Approximate values from a learned model for known or invented materials (not calculations)

Formula; Space group; Functional; Interband ε2 (1.5 eV)
Sr2PtAg; P4/mmm; ML-r²SCAN; 15.3
monoclinic CaPtMn4; P2_1/m; ML-r²SCAN; 22.8